Estimates for ideal, clean interfaces

{"compound": "SrAgP (0001) with a RbLaS₂ (0001) overlayer", "method": "ML-estimated r²SCAN+rVV10", "ideal work of separation (W_sep) [J/m^2]": 1.3}
{"compound": "TaON (100) with a GeF₂ (100) overlayer", "method": "ML-estimated r²SCAN+rVV10", "ideal work of separation (W_sep) [J/m^2]": 0.84}
{"compound": "Mg₂NF (001) with a TaRu (111) overlayer", "method": "ML-estimated r²SCAN+rVV10", "remark": "this method failed a lab check: work of separation", "ideal work of separation (W_sep) [J/m^2]": 2.59}
{"compound": "WTe₂ (001) with a ScB₂ (0001) overlayer", "method": "ML-estimated r²SCAN+rVV10", "ideal work of separation (W_sep) [J/m^2]": 1.56}
{"compound": "P42/mnm RuO2(110) on Fm-3m HfO2(111)", "method": "ML-estimated r²SCAN+rVV10", "remark": "this method failed a lab check: work of separation", "ideal work of separation (W_sep) [J/m^2]": 1.45}
{"compound": "MoSe₂ (0001) with a Mg₄Ta₂O₉ (0001) overlayer", "method": "ML-estimated r²SCAN+rVV10", "ideal work of separation (W_sep) [J/m^2]": 0.47}
{"compound": "Ti₅Te₄ (110) with an Ag₃Sn (021) overlayer", "method": "ML-estimated r²SCAN+rVV10", "ideal work of separation (W_sep) [J/m^2]": 0.85}
{"compound": "I-43m Pd16S7(110) on P-4m2 InGaSb2(112) [zincblende (110)]", "method": "ML-estimated r²SCAN+rVV10", "remark": "this method failed a lab check: work of separation", "ideal work of separation (W_sep) [J/m^2]": 1.87}
{"compound": "Sr₃SiO (100) with a Ni₃Si (100) overlayer", "method": "ML-estimated r²SCAN+rVV10", "remark": "this method failed a lab check: work of separation", "ideal work of separation (W_sep) [J/m^2]": 2.14}
{"compound": "Bi₂SiO₅ (110) with a Cu₃NbS₄ (110) overlayer", "method": "ML-estimated r²SCAN+rVV10", "ideal work of separation (W_sep) [J/m^2]": 0.99}
{"compound": "Fm-3m Au(110) on Pn-3m Ag2O(110)", "method": "ML-estimated r²SCAN+rVV10", "remark": "this method failed a lab check: work of separation", "ideal work of separation (W_sep) [J/m^2]": 1.81}
{"compound": "CdAs₂O₆ (10-10) with a SiC₂N₄ (100) overlayer", "method": "ML-estimated r²SCAN+rVV10", "ideal work of separation (W_sep) [J/m^2]": 1.53}
{"compound": "ThTe (110) with a Fe₂B (101) overlayer", "method": "ML-estimated r²SCAN+rVV10", "ideal work of separation (W_sep) [J/m^2]": 2.79}
{"compound": "In₄Sn₃O₁₂ (100) with an Yb (110) overlayer", "method": "ML-estimated r²SCAN+rVV10", "remark": "this method failed a lab check: work of separation", "ideal work of separation (W_sep) [J/m^2]": 3.06}
{"compound": "VB₂ (10-11) with a ZrPtGe (001) overlayer", "method": "ML-estimated r²SCAN+rVV10", "ideal work of separation (W_sep) [J/m^2]": 3.04}
{"compound": "SiSe₂ (110) with a BaO (100) overlayer", "method": "ML-estimated r²SCAN+rVV10", "ideal work of separation (W_sep) [J/m^2]": 0.26}
{"compound": "Im-3m Fe(100) on Fd-3m LaPt2(111)", "method": "ML-estimated r²SCAN+rVV10", "ideal work of separation (W_sep) [J/m^2]": 2.8}
{"compound": "P63/mmc AlTi4N3(0001) on P63/mmc Tc(10-11)", "method": "ML-estimated r²SCAN+rVV10", "ideal work of separation (W_sep) [J/m^2]": 5.81}
{"compound": "RbLaSe₂ (0001) with a Ga₄GeO₈ (20-1) overlayer", "method": "ML-estimated r²SCAN+rVV10", "ideal work of separation (W_sep) [J/m^2]": 0.54}
{"compound": "Y₃TaO₇ (110) with a Cu₂MgSiS₄ (010) overlayer", "method": "ML-estimated r²SCAN+rVV10", "ideal work of separation (W_sep) [J/m^2]": 0.88}
{"compound": "Pd (111) with a CuAu (110) overlayer", "method": "ML-estimated r²SCAN+rVV10", "ideal work of separation (W_sep) [J/m^2]": 3.33}
{"compound": "CsBr (100) with a Mn₂Au (001) overlayer", "method": "ML-estimated r²SCAN+rVV10", "remark": "this method failed a lab check: work of separation", "ideal work of separation (W_sep) [J/m^2]": 0.37}
{"compound": "body-centered cubic W (110) with a Ni₃C (01-12) overlayer", "method": "ML-estimated r²SCAN+rVV10", "ideal work of separation (W_sep) [J/m^2]": 5.23}
{"compound": "I4/mcm W5Si3(110) on Pnma P2O5(100)", "method": "ML-estimated r²SCAN+rVV10", "remark": "this method failed a lab check: work of separation", "ideal work of separation (W_sep) [J/m^2]": 0.71}
{"compound": "BaSiN₂ (010) with a cubic GaN (110) overlayer", "method": "ML-estimated r²SCAN+rVV10", "ideal work of separation (W_sep) [J/m^2]": 0.82}
{"compound": "Si-terminated Mo₃Si (110) (A15 structure)–Hf (0001) interface", "method": "ML-estimated r²SCAN+rVV10", "remark": "this method has passed no lab check, and failed one on pairs that react", "separation work [J/m^2]": 4.08}
{"compound": "SrIn₂P₂ (0001) with a TiTe₂ (0001) overlayer", "method": "ML-estimated r²SCAN+rVV10", "remark": "this method failed a lab check: work of separation", "ideal work of separation (W_sep) [J/m^2]": 0.83}
{"compound": "KZnF₃ (100) with a Rh₂P (111) overlayer", "method": "ML-estimated r²SCAN+rVV10", "remark": "this method failed a lab check: work of separation", "ideal work of separation (W_sep) [J/m^2]": 0.79}
{"compound": "YN (100) with a Ca₂ZnN₂ (001) overlayer", "method": "ML-estimated r²SCAN+rVV10", "ideal work of separation (W_sep) [J/m^2]": 2.23}
{"compound": "La₂O₂Se (01-11) with a Ni₃Sn₄ (100) overlayer", "method": "ML-estimated r²SCAN+rVV10", "remark": "this method failed a lab check: work of separation", "ideal work of separation (W_sep) [J/m^2]": 1.31}
{"compound": "ZrH₂ (101) with a RuAl (111) overlayer", "method": "ML-estimated r²SCAN+rVV10", "ideal work of separation (W_sep) [J/m^2]": 3.46}
{"compound": "SnTe (100) with a Nb₅Se₄ (100) overlayer", "method": "ML-estimated r²SCAN+rVV10", "remark": "this method failed a lab check: work of separation", "ideal work of separation (W_sep) [J/m^2]": 0.28}